Approximate values from a learned model for real and hypothetical materials (not simulated directly).

Al0.25In0.75As/In0.375Al0.625As0.8125Sb0.1875 grown on GaSb(001) by ML-HSE06+SOC (remark: this method failed a lab check) => CBO (second layer relative to the first layer) 0.47 eV
Al0.5Ga0.5As0.9375P0.0625/In0.9375Al0.0625As0.5P0.5 on GaAs(001) by ML-HSE06+SOC (remark: this method failed a lab check) => CBO (second layer relative to the first layer) -0.66 eV
InP/MgSe0.375S0.625 grown on GaSb(001) by ML-HSE06+SOC (remark: this method failed a lab check) => CBO (second layer relative to the first layer) 0.99 eV
MgS/GaAs0.25Sb0.75 on Ge(110) by ML-HSE06+SOC (remark: this method failed a lab check) => CBO (second layer relative to the first layer) -0.53 eV
Ga0.5Al0.5As/In0.125Ga0.875As0.8125P0.1875 grown on GaAs(001) by ML-HSE06+SOC (remark: this method failed a lab check) => CBO (second layer relative to the first layer) -0.41 eV
Ga0.6875In0.3125Sb/InSb0.0625As0.9375 grown on GaSb(110) by ML-HSE06+SOC (remark: this method failed a lab check) => CBO (second layer relative to the first layer) -0.86 eV
ZnO/Ga0.25Al0.75N grown on AlN(0001) by ML-HSE06+SOC (remark: this method failed a lab check) => CBO (second layer relative to the first layer) 1.41 eV
In0.8125Ga0.1875As0.6875P0.3125/Al0.1875In0.8125P grown on InP(001) by ML-HSE06+SOC (remark: this method failed a lab check) => CBO (second layer relative to the first layer) 0.54 eV
GaSb0.6875As0.3125/Al0.0625Ga0.9375As0.5P0.5 grown on Al0.125Ga0.875P(001) by ML-HSE06+SOC (remark: this method failed a lab check) => CBO (second layer relative to the first layer) 0.34 eV
Ga0.1875Al0.8125Sb/GaSb0.125As0.875 grown on GaAs(110) by ML-HSE06+SOC (remark: this method failed a lab check) => CBO (second layer relative to the first layer) 0.20 eV
Al0.875Ga0.125As/Al0.0625Ga0.9375As0.4375P0.5625 on AlAs(001) by ML-HSE06+SOC (remark: this method failed a lab check) => CBO (second layer relative to the first layer) 0.06 eV
Ga0.4375In0.5625As/AlSb0.375As0.625 grown on GaP0.25Sb0.75(001) by ML-HSE06+SOC (remark: this method failed a lab check) => CBO (second layer relative to the first layer) 0.85 eV